# Estimates from a network trained on simulations for known or invented materials

* amorphous Se65B21Al14 oxynitride with 50% N: ML-r²SCAN+rVV10 (remark: a learned potential made the glass) energy of formation -0.97 eV per atom
* BeMgLi6Si2P26 (I-4), v_Mg: ML-DD-RSH-CAM (remark: further charges may be stable) acceptor ionization energy (0/-) 0.64 eV
* Sr-Ni-Rh compound Sr6NiRh (Pmc2_1): ML-r²SCAN plasma frequency 1.90 eV
* kieserite-type ZnSeO4·H2O: ML-r²SCAN CBM effective mass 0.47 m₀
* Sr6SeS5 (C2/m), N_S: ML-r²SCAN+rVV10 with HSE06 band edges (remark: further charges may be stable) trap level E_t − E_v (+/0) 0.72 eV
* La2GeB7AsO17 (Pnma): ML-r²SCAN ε_inf 3.17
* Fe-Co compound Fe5Co (P4/mmm): ML-r²SCAN plasma frequency 6.18 eV
* amorphous Pb64Zr36 oxide: ML-r²SCAN+rVV10 (remark: a learned potential made the glass) elastic modulus 45.5 GPa